Surrogate-model predictions

2H-MoS2 (space group P63/mmc), Ge on Mo's site next to interstitial F | ML-predicted HSE06 (remark: shallow levels aren't counted) | depth of the -1/-2 level below the CBM 0.68 eV
Cu2O (space group Pn-3m), complex of lutetium on the copper site and an oxygen vacancy | ML-HSE06 (remark: shallow levels aren't counted) | transition level above valence band (+1/0) 1.58 eV
wurtzite zinc oxide (space group P63mc, no. 186), Cl substituting for O adjacent to interstitial vanadium | ML-HSE06 | binding energy (positive if they attract) (between neutral defects) -0.67 eV
α-quartz SiO2 (space group P3221), Hf_Si-S_O complex | ML-estimated HSE06 | E_B (neutral) 0.08 eV